Learned estimates of DFT results for real and hypothetical materials (not calculations).

| Crystal | Method | Remark | Work of separation (WoS) [J/m^2] |
|---|---|---|---|
| ZrIr3 (110) [Pm-3m]/HfSe3 (001) [P2_1/m] junction | ML-r²SCAN+rVV10 | this method failed a lab check | 2.17 |
| SiTe2 (01-11) [P-3m1]/FeSe2 (101) [Pnnm] junction | ML-r²SCAN+rVV10 | this method failed a lab check | 0.59 |
| Ag (111) [Fm-3m]/GaSe (0001) [P-6m2] junction | ML-r²SCAN+rVV10 | this method failed a lab check | 0.53 |
| AgAuF4 (112) [I4/mcm]/Nb5Ge3 (110) [I4/mcm] junction | ML-r²SCAN+rVV10 | this method failed a lab check | 4.87 |
| Ti3Al (10-10) [P6_3/mmc]/ZrCl2 (0001) [R3m] junction | ML-r²SCAN+rVV10 | this method failed a lab check | 0.62 |
| CuRhO2 (10-14) [R-3m]/BN (0001) [P6_3/mmc] junction | ML-r²SCAN+rVV10 | this method failed a lab check | 0.56 |
| Fm-3m NdS(100) on I41/amd TiO2(101) | ML-r²SCAN+rVV10 | this method failed a lab check | 1.43 |
| In (101) [I4/mmm]/RuAl (111) [Pm-3m] junction | ML-r²SCAN+rVV10 | this method failed a lab check | 3.53 |